Estimated by a model fitted to DFT

Calculations on a film of Ta5Si3(110) on CdSnAs2(110) with estimated r2SCAN+rVV10 (remark: this method failed a lab check: work of separation) yield a separation work of 2.58 J/m2. With estimated r2SCAN+rVV10, we obtain for a film of VIr3(100) on Zr2Ni(110) a separation work of 5.53 J/m2.